VInC2 [P-1] by ML-DFT-r2SCAN -> E_coh per atom 5.66 eV/atom
Ca3SI5 [P-3m1] by ML-r2SCAN+rVV10 -> E_coh per atom 3.62 eV/atom
Rb2RuBr5F [I4mm] by ML-r2SCAN+rVV10 -> E_coh per atom 3.25 eV/atom
Ti3Cr2Mo [Cmmm] by ML-DFT-r2SCAN -> E_coh per atom 4.52 eV/atom
SrFeOsB2 [I-4m2] by ML-DFT-r2SCAN -> E_coh per atom 5.60 eV/atom
IrB [P63mc] by ML-DFT-r2SCAN -> E_coh per atom 6.83 eV/atom
CoY4In3 [Pmmm] by ML-r2SCAN+rVV10 -> E_coh per atom 4.28 eV/atom
HfAl7CoReRu5 [P3] by ML-DFT-r2SCAN -> E_coh per atom 5.62 eV/atom
Ni3RhHf4 [Pnnm] by ML-DFT-r2SCAN -> E_coh per atom 6.24 eV/atom
K4HfW7O25 [P2/c] by ML-DFT-r2SCAN -> E_coh per atom 6.20 eV/atom
Zn2GeTeSe3 [P1] by ML-r2SCAN+rVV10 -> E_coh per atom 3.09 eV/atom
BaPd2InMg [P4/nmm] by ML-DFT-r2SCAN -> E_coh per atom 3.49 eV/atom